Compound  Symmetry  System  Functional  Remark  Result
NiAu3  #59  -  ML-r2SCAN+rVV10  -  compression modulus 173 GPa
GdSi2/diamond(111) metal-semiconductor junction  -  -  ML-r2SCAN with HSE06 band edges  this method failed a lab check; 4f levels left out  Ec − EF at the interface 4.11 eV
Al3Sc(111)/BaO(001)  -  -  ML-r2SCAN+rVV10 with HSE06 band edges  -  Ec − EF at the interface 0.38 eV
LaSF(001) covered by TbAsO4(100)  -  -  ML-r2SCAN+rVV10 with HSE06 band edges  4f levels left out  valence band lineup (TbAsO4 measured from LaSF) -2.27 eV
C2O2Cl4  #14  -  ML-r2SCAN  -  orientation-averaged linear expansion coefficient α(300 K) 30.9 ppm/°C
Ra2MgUO6  #225  (211) surface plane, from the bulk band edges  ML-HSE06  -  valence band maximum below the vacuum level 6.31 eV
Cs2KAsF6  #225  -  ML-r2SCAN  -  predicted energy gap 5.08 eV
In4CoSn2Ir2Pd12  #5  -  ML-r2SCAN  -  plasma energy 2.99 eV
crystalline BiRe in contact with amorphous HfO2, with 7 interfacial O atoms per nm²  -  -  ML-r2SCAN  a learned potential made the glass  unrelaxed W_sep 1.81 J/m²
glassy molybdenum-tantalum-nickel (71 at.% Mo, 18 at.% Ta and 11 at.% Ni)  -  -  ML-r2SCAN  a learned potential made the glass  energy of formation 0.24 eV/atom
CsS(101) covered by Rb2O(111)  -  -  ML-r2SCAN+rVV10 with HSE06 band edges  -  valence band lineup (Rb2O measured from CsS) 0.79 eV
CdNiAs2O7  #5  -  ML-r2SCAN+U  -  compression modulus 121 GPa